formula, symmetry, system, method, remark, result
Pd4CuSb, "Cmmm, no. 65", -, ML-r²SCAN, -, plasma frequency 5.70 eV
CaLa56In8Ga14, "Ia-3, no. 206", (111) facet, ML-r²SCAN, -, specific surface energy 0.86 J m-2
Sr2AlBiO6, "R-3, no. 148", -, ML-HSE, -, estimated band gap 2.48 eV
1L-GaTe/Rh (111) interface, -, -, ML-r2SCAN+rVV10 with HSE06 band edges, this method failed a lab check, E_c − E_F at the interface 0.87 eV